{"compound": "Ti9Nb14GaMoPd3", "space_group": "I-4m2", "method": "ML-r²SCAN", "free-carrier plasma frequency [eV]": 3.07}
{"compound": "Al2GeB3Mo2W2", "space_group": "P-3, #147", "method": "ML-r²SCAN", "estimated band-gap energy [eV]": 0.00}
{"compound": "Fm-3m NaBr(100) on Pna21 ZnSiN2(100)", "method": "ML-r2SCAN+rVV10 with HSE06 band edges", "valence band offset Ev(NaBr) − Ev(ZnSiN2) [eV]": -0.97}
{"compound": "Cs2Na4O3", "space_group": "P42nm, #102", "method": "ML-r²SCAN", "isotopically pure average lattice thermal conductivity at 300 K (r2SCAN, BTE) [W m⁻¹ K⁻¹]": 1.16}
{"compound": "cubic SiGe(110)/hexagonal molybdenum ditelluride (0001) heterostructure", "method": "ML-r2SCAN+rVV10 with HSE06 band edges", "valence band offset Ev(SiGe) − Ev(MoTe2) [eV]": 0.36}
{"compound": "Ga3Ge3TeP3S2", "space_group": "P3m1, #156", "method": "ML-HSE06", "electronic contribution to the dielectric constant": 8.5}
{"compound": "RhTi4N3", "space_group": "P63/mmc, #194", "method": "ML-r²SCAN", "shear modulus G [GPa]": 112}
{"compound": "GaP0.1875Sb0.8125/AlAs0.5Sb0.5 on GaSb(110)", "method": "ML-HSE06 + spin-orbit coupling", "remark": "this method failed a lab check", "valence band offset Ev(GaP0.1875Sb0.8125) − Ev(AlAs0.5Sb0.5) [eV]": 0.57}
{"compound": "In0.625Ga0.375As0.0625P0.9375/ZnTe on InP(110)", "method": "ML-HSE06 + spin-orbit coupling", "remark": "this method failed a lab check", "valence band offset Ev(In0.625Ga0.375As0.0625P0.9375) − Ev(ZnTe) [eV]": -0.40}
{"compound": "hafnium silicate/crystalline W3MoN4 interface", "method": "ML-r²SCAN", "remark": "a learned potential made the glass; this method failed a lab check", "effective gate work function φm,eff [eV]": 5.17}
{"compound": "monolayer MoTe2 on HfTe2", "method": "ML-r2SCAN+rVV10", "unrelaxed separation energy per unit area [J m⁻²]": 0.27}
{"compound": "amorphous zirconium-antimony-selenium (11 at.% Zr, 26 at.% Sb and 63 at.% Se)", "method": "ML-r2SCAN+rVV10", "remark": "a learned potential made the glass", "ρ [g/cm³]": 5.13}